ML estimates for known or invented materials (not first-principles results)

Crystal, Space group, Case, Theory, Remark, Result
In3 Mo1 Si1 Y1 Zr6, F-43m, -, ML-r²SCAN, -, predicted band gap 0.00 eV
GeP4Se8, F-43m, interstitial Ge, ML-r2SCAN+rVV10 with HSE06 band edges, further charges may be stable, transition level above valence band (+1/0) 0.80 eV
Ca2Pd2Co, P4/mbm, "Co and Pd on each other's sites, charge: 0", ML-r²SCAN, -, energy to exchange two nearby atoms 0.44 eV
TiCo2B, P21/c, "B and Co on each other's sites, charge: 0", ML-r²SCAN, -, energy to exchange two nearby atoms 2.86 eV
a-As10Se80S10, -, -, ML-r2SCAN with HSE06's shift, a learned potential made the glass; this method failed a lab check, predicted Tauc gap 1.51 eV
amorphous Fe46Y32Mg22 oxide, -, -, ML-r²SCAN, a learned potential made the glass, static dielectric constant 15.7
In0.4375Al0.375Ga0.1875P–ZnS0.25Se0.75 heterointerface grown on InP(001), -, -, ML-HSE06 + spin-orbit coupling, this method failed a lab check, hole barrier from the first layer into the second 0.28 eV
Al1 Gd1 O3, Ia-3, temperature: 300 K, ML-r²SCAN, -, isotopically pure lattice thermal conductivity 6.4 W/(m K)
Mn3Hf2O7, I4/mmm, "(001) surface, from the bulk band edges", ML-r2SCAN+rVV10, -, ionization energy 4.54 eV
C2 In3, P321, (0001) face, ML-r²SCAN, -, work function 3.91 eV
Ag1 In1 O6 Si2, C2/c, nitrogen dopant on an oxygen site (N_O), "an ML model of the study of a defect (r2SCAN, against HSE06's band edges, with one trapped carrier's self-interaction removed)", further charges may be stable, "defect's formation energy in mid-gap, under the growth that favours it 4.04 eV"
Ca6 Po1 Se5, P2_1/m, -, ML-HSE, -, predicted band gap 2.35 eV
amorphous La61Si39 oxide, -, -, ML-r²SCAN, a learned potential made the glass, predicted gap with tail states 4.41 eV
SrPbS3, I-42d, -, ML-r²SCAN, -, electronic permittivity by r2SCAN 8.3
Al4 Ge2 Hf1 O16 Ti2, P4mm, -, ML-GGA-PBEsol, -, shear modulus 124 GPa
amorphous 55.3Al2O3·37.4SiO2·7.3La2O3, -, -, ML-HSE, a learned potential made the glass, predicted gap with tail states 5.47 eV